Machine-learning estimates, not calculations

When interstitial Li next to interstitial Mn in hexagonal GeO2 is calculated with surrogate HSE06, the binding energy (positive if they attract) (Fermi level at the host's own trapped hole's level) is -1.11 eV. When Ga_i in the -1 charge state in garnet Y3Al5O12 is calculated with ML-r2SCAN, the migration barrier is 0.73 eV.